Within ML-DFT (r2SCAN), Zn3Ir3Co2 (space group #187) is found to have a small-sphere absorption in water over the 400–700 nm range of 12.7 μm²/μm³. Ga6Au6Sc (space group #71) was studied in ML-DFT (r2SCAN), where its small-sphere absorption in water over the 400–700 nm range equals 11.2 μm²/μm³.